Formula & Space group & Theory & Shear modulus [GPa] \\
\hline
LiTa$_2$NbO$_8$ & Cmmm, orthorhombic & ML-r2SCAN & 83 \\
La$_4$IrAl$_3$ & P4/mmm, tetragonal & ML-r2SCAN & 26.1 \\